# ML estimates for known or invented materials (not calculations)

## ZnPt4 [R-3m]
ML-r²SCAN results
mean sound speed: 2.16 km/s